Estimates from a network trained on simulations

When a substitutional In impurity at the Si site in carborundum (R-3, no. 148) is calculated with ML-r²SCAN with HSE06 band edges (remark: further charges may be stable), the acceptor level (0/-) above Ev is 0.60 eV.
We ran ML-r²SCAN on dicalcium germanate (Imma, no. 74) and found that its lattice contribution to the thermal conductivity at 300 K (directional average, single isotope per element, r2SCAN + BTE) is 7.6 W/m·K.
When a film of TaNi3 on c-BN(110) is calculated with ML-r²SCAN, the interface energy per unit area is 3.89 J m⁻².
We ran ML-HSE on Tl2NpO2F4 (C2/m) and found that its estimated band gap is 3.77 eV.
We ran ML-r²SCAN on Bi3Mo15Se19 (I4_1md, no. 109) and found that its rigidity modulus is 27.0 GPa.
We ran ML-HSE on ordered K0.5Li0.5TaO3 (Pna2_1, no. 33) and found that its estimated band gap is 4.39 eV.
We ran ML-r²SCAN+rVV10 on K2CaPbCl6 (P21/c) and found that its formation energy is -2.21 eV/atom.
When NaMoAsS (Pm, no. 6) is calculated with ML-HSE, the estimated band gap is 0.99 eV.